Estimated by a model fitted to DFT

compound; symmetry; system; functional; result
w-AlN; -; Sn on the Al sublattice directly beside the Mn_Al substitutional defect; ML-HSE06; E_B (neutral) 3.01 eV
rock-salt MgO; -; single Cl interstitial next to one B atom in place of a host Mg atom; ML-estimated HSE06; complex binding energy for total charge +2 1.07 eV
β-Ga2O3; C2/m; Ge at a site normally held by Ga adjacent to the Mn-on-Ga substitution; ML-estimated HSE06; binding energy at E_F = mid-gap 0.06 eV
monoclinic HfO2; -; 1NN complex of La substituting for Hf with one F atom in an interstitial position; ML-predicted HSE06; binding energy of the +1 complex 1.68 eV
zinc-blende CdTe; F-43m; Si in place of one Cd atom next to Zn in place of one Cd atom; estimated HSE06; binding energy of the neutral pair 0.12 eV
4H-SiC; P63mc; Se occupying one C site paired with a vacant C site at nearest-neighbour distance; ML-HSE06; association energy for Se_C(+2) + v_C(+1) → Se_C–v_C(+3) 0.04 eV
β-Si3N4; P63/m; Ga on the N site paired with a Lu_Si substitution; ML-estimated HSE06; neutral complex dissociation energy 2.49 eV
anatase TiO2; -; complex of substitutional Al on the Ti sublattice and Y at a Ti site; ML-predicted HSE06; binding energy (positive if they attract) (Al_Ti(-1) + Y_Ti(+1) → Al_Ti–Y_Ti(0)) 0.7 eV
monoclinic ZrO2; P21/c; C_Zr-Nb_Zr pair; ML-predicted HSE06; binding energy (positive if they attract) (C_Zr(+1) + Nb_Zr(+1) → C_Zr–Nb_Zr(+2)) 0.3 eV
diamond-cubic Ge; -; carbon in place of one germanium atom next to zinc in place of one germanium atom; ML-HSE06; stabilization energy of the pair in C_Ge(0) + Zn_Ge(-2) → C_Ge–Zn_Ge(-2) 0.4 eV
silicon; -; potassium atom at an interstitial site paired with interstitial sodium; ML-HSE06; fixed-charge binding energy for K_i(+1) + Na_i(+1) → K_i–Na_i(+2) -0.27 eV
HfSiO4; I41/amd; As on Si's site next to Ga on Hf's site; surrogate HSE06; binding energy (positive if they attract) (As_Si(-3) + Ga_Hf(-1) → As_Si–Ga_Hf(-4)) -0.44 eV
tetragonal SrTiO3; -; Ag on Sr's site next to Nb on Ti's site; ML-estimated HSE06; pair binding energy at total charge +1 -0.02 eV
rutile GeO2; P42/mnm; I_O-In_Ge pair; ML-estimated HSE06; binding energy (positive if they attract) (I_O(+1) + In_Ge(-1) → I_O–In_Ge(0)) 0.59 eV
α-Al2O3; -; La on Al's site next to S on O's site; ML-predicted HSE06; binding energy (positive if they attract) (Fermi level at mid-gap) 0.35 eV
2H-MoS2; -; Sr_Mo-Ni_i complex; ML-predicted HSE06; binding energy (positive if they attract) (Sr_Mo(0) + Ni_i(+1) → Sr_Mo–Ni_i(+1)) 0.63 eV
quartz (SiO2); P3221; S_O-Te_O pair; surrogate HSE06; binding energy for S_O(0) + Te_O(-1) → S_O–Te_O(-1) 0.69 eV
InGaZnO4; P2/m; vacancy of Ga next to a vacancy of Zn, an ordered alloy; ML-estimated HSE06; stabilization energy of the pair in v_Ga(-3) + v_Zn(-2) → v_Ga–v_Zn(-5) -1.72 eV
wurtzite GaN; P63mc; La_Ga-O_N pair; ML-predicted HSE06; pair binding energy (La_Ga(0) + O_N(+1) → La_Ga–O_N(+1)) 0.56 eV
cubic BAs; F-43m; vacant As site and W substituting for B on neighbouring sites; ML-estimated HSE06; pair binding energy at total charge -1 2.94 eV
fluorite CaF2; -; interstitial Li adjacent to Zr on the Ca sublattice; ML-estimated HSE06; binding energy (positive if they attract) (Fermi level at the conduction band's bottom) 1.39 eV
cubic Y2O3; -; Hf atom occupying an Y site next to K on the Y site; surrogate HSE06; binding energy (positive if they attract) (Hf_Y(+1) + K_Y(-2) → Hf_Y–K_Y(-1)) 0.75 eV
zinc-blende SiGe; F-43m; As occupying one Si site next to N on the Si sublattice, an ordered alloy; surrogate HSE06; binding energy with pair and constituents neutral 0.9 eV
wurtzite ZnO; P63mc; gallium substituting for oxygen paired with a titanium atom occupying a zinc site; ML-predicted HSE06; pair binding energy (Ga_O(+1) + Ti_Zn(+2) → Ga_O–Ti_Zn(+3)) -0.5 eV